Estimated by a model fitted to DFT

compound; method; remark; work of separation (WoS) [J/m^2]
NbRh3 (110) on SrSnO3 (001); surrogate r²SCAN+rVV10; this method failed a lab check: work of separation; 2.8